| Formula | Symmetry | System | Functional | Migration energy ΔEm [eV] |
|---|---|---|---|---|
| Ti4Rh3Zn | P4/mmm | Ti migration by the vacancy mechanism, path: the easiest | ML-r²SCAN on a learned potential's paths | 0.9 |
| KUO2(NO3)3 | C2/c | K vacancy hopping, ion charge: 1, path: the easiest | ML-r²SCAN on a learned potential's paths | 1.2 |